Estimates, from a fitted model

# ML-estimated Poisson's ratio
SiPt4 0.36
In2BiS4 0.25
SrSm2Fe2O7 [I4/mmm] 0.29
Sm2La3Co2N3 0.30
As9H5PtC4 [P21/c] 0.27
Nd2SrFe2O7 0.29
Re2P2Cs4O11 0.28
Mg0.99Mn0.01O2H2 0.17
LiLaCl4 0.33
Hf2Cr3P2C3 0.25
Ce0.2La0.8B6.2 0.19
H8C8N4O 0.32
LaFeTe 0.30
PbRh3 [Cmcm] 0.35
S2InN 0.27
CeCu4Mn 0.32